Within ML-DFT (r2SCAN), a (001) slab of Mn4GeB (P4/mcc) is found to have a WF of 4.5 eV.
Within ML-r2SCAN+rVV10, the orthorhombic Sb2Se3(100)/cubic ZnGa2O4(100) interface, lattice match 2 (remark: this method failed a lab check) is found to have a work of separation per unit area of 0.8 J/m².
Within ML-DFT (r2SCAN), NaGeBO4 (I-4) (remark: without LO-TO splitting) is found to have a highest Γ-point phonon frequency of 1010 1/cm.
In0.8125Ga0.1875As0.8125Sb0.1875/In0.625Ga0.375As0.8125Sb0.1875 on GaSb(001) was studied in ML-HSE06+SOC (remark: this method failed a lab check), where its conduction band offset ΔE_c (positive if lower in In0.8125Ga0.1875As0.8125Sb0.1875) equals 0.0 eV.
amorphous Al56Zr22B22 oxide was studied in ML-r2SCAN+rVV10 (remark: a learned potential made the glass), where its energy of formation from the elements equals -3.2 eV atom⁻¹.
KTaNbAgO6 (I-4) was studied in ML-DFT (r2SCAN), where its bulk elastic modulus equals 144 GPa.
Within ML-r2SCAN with HSE06 band edges, a V_P center in MgGa2GeP4 (I-4) (at the defect's most favorable μ limit) (remark: further charges may be stable) is found to have a defect formation energy at mid-gap of 2.3 eV.
the interface between Ru3Ir and a-Al2O3, with 7 O/nm² at the interface was studied in ML-DFT (r2SCAN) (remark: a learned potential made the glass; this method failed a lab check), where its effective gate work function φ_m,eff equals 6.1 eV.
Within ML-DFT (r2SCAN), N/O site exchange in V3PN2O7 (Pnma) (charge: 0) is found to have a formation energy of a pair of neighbouring anti-site defects of 1.4 eV.
amorphous yttrium silicon oxynitride (Y0.51Si0.49O0.873N0.582) was studied in ML-DFT (r2SCAN) (remark: a learned potential made the glass), where its form. energy equals -2.6 eV atom⁻¹.
Within ML-DFT (r2SCAN), a (20-1) slab of Ge2O3(TeO3) (Cm) is found to have a surface formation energy of 0.6 J/m².
Ti8IrPa3O2 (R-3m) was studied in ML-DFT (r2SCAN), where its bulk elastic modulus equals 146 GPa.
Within ML-r2SCAN+rVV10, the monoclinic As2S3(010)/tetragonal SnO2(110) interface (remark: this method failed a lab check) is found to have a work of separation per unit area of 0.5 J/m².
crystalline Nb3AlN4 on amorphous HfO2 was studied in ML-DFT (r2SCAN) (remark: a learned potential made the glass; this method failed a lab check), where its effective gate work function φ_m,eff equals 4.0 eV.
Within ML-DFT (r2SCAN), InGaO3 (Pnma) (at 300 kelvin) is found to have an isotope-pure lattice thermal conductivity (LTC) of 6 W/(m K).
SrZrO3/K0.5Ag0.5Ta0.5Sb0.5O3, coherently strained to (001)-oriented Ba0.5Sr0.5Hf0.5Sn0.5O3 was studied in an ML model of a dielectric-dependent hybrid+SOC (remark: this method failed a lab check), where its valence band offset ΔE_v (positive if lower in K0.5Ag0.5Ta0.5Sb0.5O3) equals -0.4 eV.
Sr0.5Ba0.5ZrO3/SrZrO3, coherently strained to (001)-oriented La0.5Bi0.5Al0.25In0.75O3 was studied in an ML model of a dielectric-dependent hybrid+SOC (remark: this method failed a lab check), where its conduction band offset ΔE_c (positive if lower in Ba0.5Sr0.5ZrO3) equals 0.3 eV.
Nb3TeI3Cl4 (P3m1) was studied in ML-r2SCAN+rVV10, where its bulk elastic modulus equals 26 GPa.
Within ML-r2SCAN with HSE06's shift, a-Hf0.75Al0.25Ox (remark: a learned potential made the glass; this method failed a lab check) is found to have an estimated optical band gap E_g from the Tauc plot of 5.6 eV.
Interstitial H in In2AsP (P-4m2) was studied in ML-r2SCAN+rVV10 with HSE06 band edges (remark: further charges may be stable), where its (1+/0) charge transition level above the VBM equals 0.9 eV.
Within ML-DFT (r2SCAN), Si(001) with a TiAl overlayer, with segregated Ga is found to have an interface energy of 0.5 J/m².
Within ML-r2SCAN+rVV10, Pt3Sn(111) on S-terminated Ti2SC(0001) (211 MAX structure) (remark: this method failed a lab check) is found to have an interface separation energy of 1.6 J/m².
Within ML-DFT (r2SCAN), La2YCo3Ge4 (P-4m2) is found to have a bulk elastic modulus of 86 GPa.
Within ML-r2SCAN+U, Tl2MnF4 (I4/mmm) (remark: without LO-TO splitting) is found to have a highest Γ-point phonon frequency of 379 1/cm.
amorphous silicon phosphorus oxynitride (Si0.91P0.09O0.215N1.22) was studied in ML-r2SCAN with HSE06's shift (remark: a learned potential made the glass; this method failed a lab check), where its estimated optical band gap E_g from the Tauc plot equals 4.7 eV.
Within ML-r2SCAN+rVV10, the (13-3) surface of Sr9La2Po12 (C2/m) (from the bulk band edges) is found to have an E_vac − E_VBM of 4.6 eV.
Sc4Ir2Pt (P21/m) was studied in ML-DFT (r2SCAN), where its plasma energy ħω_p equals 2.9 eV.
Fr3Fe2Cl9 (Ima2) was studied in ML-r2SCAN+U+rVV10 and HSE06, where its total (electronic + ionic) dielectric constant equals 7.
Within ML-DFT (r2SCAN), a (010) slab of Ba2Na2MgSi2O8 (Pbca) is found to have an E_vac − E_VBM of 4.0 eV.
Within an ML model of a dielectric-dependent hybrid+SOC, β-Ga1.75In0.25O3/β-Al0.25In0.5Ga1.25O3, coherently strained to (−201)-oriented β-In0.5Ga1.5O3 (remark: this method failed a lab check) is found to have a conduction band offset ΔE_c (positive if lower in β-In0.25Ga1.75O3) of 0.1 eV.
A N_O center in Zn2Ca(LaO3)2 (C2/m) was studied in ML-DD-RSH-CAM (remark: further charges may be stable), where its (0/1-) charge transition level above the VBM equals 3.2 eV.
monolayer PtS2 on Y(0001) was studied in ML-r2SCAN+rVV10, where its work of separation without relaxation equals 4.6 J/m².